Machine-learning estimates, not calculations

ML-r2SCAN+rVV10 predicts that IrO2(110) on top of TbNiSb(110) (remark: this method failed a lab check: work of separation) has an interfacial work of separation of 3.14 J/m2.

ML-r2SCAN+rVV10 predicts that TbZn(100) on top of Ti5Si3(10-10) has an interfacial work of separation of 3.32 J/m2.

ML-r2SCAN+rVV10 predicts that PrH2(110) on top of La2Zr2O7(110) (remark: this method failed a lab check: work of separation) has an interfacial work of separation of 1.09 J/m2.

ML-r2SCAN+rVV10 gives ZrTe(10-11) on top of K2PdCl4(100) (remark: this method failed a lab check: work of separation) an interfacial work of separation of 1.12 J/m2.

ML-r2SCAN+rVV10 predicts that Ni3C(10-14) on top of cubic ZnS(110) (remark: this method failed a lab check: work of separation) has an interfacial work of separation of 2.02 J/m2.

ML-r2SCAN+rVV10 predicts that LaCd(100) on top of Cs2Se3(010) (remark: this method failed a lab check: work of separation) has an interfacial work of separation of 1.95 J/m2.

ML-r2SCAN+rVV10 predicts that Cmce Ga(111) on P6/mmm YCu5(11-21) has an interfacial work of separation of 2.68 J/m2.

ML-r2SCAN+rVV10 predicts that Cmcm CaAg(010) on R-3m Bi(0001) has an interfacial work of separation of 1.08 J/m2.

ML-r2SCAN+rVV10 predicts that PtSi(101) on top of RuAl(111) has an interfacial work of separation of 3.92 J/m2.

ML-r2SCAN+rVV10 predicts that Pnma CaH2(001) on Fm-3m Rb2SnCl6(111) has an interfacial work of separation of 0.46 J/m2.

ML-r2SCAN+rVV10 gives Re(0001) on top of Sr4P2O(101) (remark: this method failed a lab check: work of separation) an interfacial work of separation of 1.89 J/m2.

ML-r2SCAN+rVV10 predicts that La2O2S(01-11) on top of NaYS2(10-14) has an interfacial work of separation of 1.18 J/m2.

ML-r2SCAN+rVV10 predicts that Cu3Sn(021) on top of WC(10-10) has an interfacial work of separation of 2.51 J/m2.

ML-r2SCAN+rVV10 predicts that AgScO2(01-12) on top of TlInSe2(110) has an interfacial work of separation of 0.75 J/m2.

ML-r2SCAN+rVV10 gives RuB2(110) on top of MoSi2(110) an interfacial work of separation of 3.6 J/m2.

ML-r2SCAN+rVV10 gives LiTa3O8(010) on top of ZnO2H2(001) an interfacial work of separation of 1.59 J/m2.

ML-r2SCAN+rVV10 predicts that Bi2O2Te(103) on top of KMgF3(110) has an interfacial work of separation of 0.52 J/m2.

ML-r2SCAN+rVV10 gives La(001) in contact with LiF(001) (rock salt type) (remark: this method failed a lab check: a work of adhesion's change between two substrates) an interfacial work of separation of 0.28 J/m2.

ML-r2SCAN+rVV10 gives Ca3SnO(100) on top of Ca4Bi2O(001) an interfacial work of separation of 0.85 J/m2.

ML-r2SCAN+rVV10 predicts that P63/mmc Mg(10-11) on Cmce Ba2PdF6(100) (remark: this method failed a lab check: work of separation) has an interfacial work of separation of 1.22 J/m2.

ML-r2SCAN+rVV10 gives Ag(001) on Ta2C(0001) (anti-CdI2 structure) (remark: this method has passed no lab check, and failed one on pairs that react) an interfacial work of separation of 3.27 J/m2.

ML-r2SCAN+rVV10 predicts that P63/mmc GaS(0001) on Pnnm RuSb2(010) has an interfacial work of separation of 0.27 J/m2.

ML-r2SCAN+rVV10 predicts that Cu(001) in contact with Ti-terminated Ti5Si3(10−11) (Mn5Si3 type) (remark: this method has passed no lab check, and failed one on pairs that react) has an interfacial work of separation of 3.3 J/m2.

ML-r2SCAN+rVV10 predicts that YPt3(100) on top of Pt2Si(112) has an interfacial work of separation of 3.41 J/m2.

ML-r2SCAN+rVV10 gives TaB(010) on top of SrP(10-10) (remark: this method failed a lab check: work of separation) an interfacial work of separation of 2.48 J/m2.

ML-r2SCAN+rVV10 gives SrHg(111) on top of Ir(111) an interfacial work of separation of 2.71 J/m2.

ML-r2SCAN+rVV10 predicts that C2/m Nb6C5(11-1) on P63/mmc Be(10-11) has an interfacial work of separation of 3.2 J/m2.

ML-r2SCAN+rVV10 gives P63/mmc Pt2Si3(0001) on Pnma Ca3SiO(110) (remark: this method failed a lab check: work of separation) an interfacial work of separation of 2.13 J/m2.

ML-r2SCAN+rVV10 predicts that Fm-3m PbS(111) on P4mm BaTiO3(110) has an interfacial work of separation of 0.34 J/m2.

ML-r2SCAN+rVV10 predicts that β-Co(100) on top of BaHBr(001) (remark: this method failed a lab check: work of separation) has an interfacial work of separation of 0.46 J/m2.

ML-r2SCAN+rVV10 gives CoPt(100) on top of BP(100) (remark: this method failed a lab check: work of separation) an interfacial work of separation of 4.05 J/m2.

ML-r2SCAN+rVV10 predicts that Fm-3m Ir(111) on R-3c PrAlO3(0001) (remark: this method failed a lab check: work of separation) has an interfacial work of separation of 1.25 J/m2.